Neural-network predictions for possibly hypothetical materials (not simulated directly).

1. CoNiCuAl in F-43m: ML-DFT-r2SCAN MFA critical temperature T<sub>c</sub> 248 K
2. tetragonal TiNb<sub>4</sub>N<sub>10</sub> in P4/mmm, neutral N monovacancy: ML-DFT-r2SCAN net moment change per monovacancy (ΔM<sub>vac</sub>) 0.00 μ_B
3. CaLaRh4Ge4 in P4/mmm: ML-DFT-r2SCAN absorptive part of the interband relative permittivity at 3 eV 11
4. rhombohedral Tl<sub>2</sub>Nb<sub>6</sub>PuCl<sub>18</sub> in R-3: ML-r2SCAN+U E(VB) − E(VB−1) in the spin channel of the valence-band maximum 0.39 eV
5. Pd9CuGa2 in P4/mmm: ML-DFT-r2SCAN energy width ΔE of the hyperbolic window 0.00 eV
6. tetragonal Cu<sub>6</sub>Br<sub>2</sub>Cl<sub>4</sub>O<sub>3</sub>(101) surface in I4<sub>1</sub>/amd: ML-DFT-r2SCAN occupied surface-state energy relative to the VBM 0.15 eV
7. Al<sub>0.3125</sub>Ga<sub>0.6875</sub>As<sub>0.875</sub>Sb<sub>0.125</sub>–AlP<sub>1−x</sub>Sb<sub>x</sub> (x = 0.25) heterointerface, strained to GaAs (001): ML-HSE06 with spin–orbit coupling predicted band gap of AlP<sub>0.75</sub>Sb<sub>0.25</sub> 1.5 eV
8. monoclinic CsTl<sub>2</sub>PuBr<sub>6</sub> in P2<sub>1</sub>/c: ML-r2SCAN+U+rVV10 shifted to the HSE06 gap RI (long-wavelength limit) 1.8
9. trigonal Ba<sub>2</sub>ZnP<sub>2</sub> in P3<sub>1</sub>21: ML-DFT-r2SCAN energy of the next conduction band above the lowest one 0.3 eV
10. Ga4CoN in C2/m: ML-r2SCAN+rVV10 bulk modulus of elasticity 95 GPa
11. monoclinic Rb<sub>6</sub>MnFeCl<sub>10</sub> in C2: ML-r2SCAN+U shifted to the HSE06 gap double refraction at long wavelengths 0.006
12. Zr2Au in I4/mcm: ML-DFT-r2SCAN localised surface plasmon Q factor (−ε<sub>1</sub>/ε<sub>2</sub>) for 633 nm light 0.3
13. orthorhombic SrNi<sub>2</sub>Sn<sub>5</sub> in Immm: ML-DFT-r2SCAN absorptive part of the interband relative permittivity at 0.5 eV 67
14. tetragonal K<sub>3</sub>AgO<sub>3</sub> in P4<sub>2</sub>/mnm: ML-DFT-r2SCAN optical polarizability 15 Å³ per formula unit
15. tetragonal GeO<sub>2</sub> in P4<sub>2</sub>/mnm, F at the O position, Δμ at the growth limit of lowest defect ΔH<sub>f</sub>: ML-r2SCAN with HSE06 band edges (remark: further charges may be stable) formation energy (charge 0, Fermi level at VBM) 1.5 eV
16. rhombohedral CeTc<sub>3</sub>F<sub>8</sub> in R32: ML-DFT-r2SCAN vibrational free energy at 100 K 44 meV atom⁻¹
17. orthorhombic Sc<sub>3</sub>Al<sub>2</sub>PtPb<sub>2</sub>Au<sub>2</sub> in Pmma: ML-DFT-r2SCAN solar absorptivity of the opaque material 44 %
18. monoclinic Sc<sub>2</sub>ZnRh<sub>2</sub>F<sub>14</sub> in C2/c, T = 300 K: ML-DFT-r2SCAN percentage contribution of tunneling to thermal conductivity 20
19. Mn2Cu3Au3 in Pmmm: ML-DFT-r2SCAN localised surface plasmon Q factor (−ε<sub>1</sub>/ε<sub>2</sub>) for 633 nm light 0.5
20. monoclinic FeGaPo<sub>2</sub> in P2/c: ML-DFT-r2SCAN atomization energy per atom with SOC 2.5 eV per atom
21. rhombohedral Sc<sub>4</sub>IrTe<sub>3</sub> in R-3m: ML-DFT-r2SCAN cohesive energy 5.0 eV per atom
22. rhombohedral Li<sub>5</sub>Dy<sub>2</sub>Er<sub>3</sub>Se<sub>4</sub>S<sub>6</sub> in R-3m: ML-DFT-r2SCAN E<sub>b</sub> (hole polaron) 78 meV
23. orthorhombic Sr<sub>3</sub>BeSiAsN<sub>3</sub> in Pna2<sub>1</sub>: ML-DFT-r2SCAN maximum k_t² 0.9 %
24. orthorhombic Ca<sub>2</sub>Sn<sub>3</sub>Sb<sub>6</sub> in Pnma: ML-r2SCAN+rVV10 conduction-band effective mass along c 0.5 m_e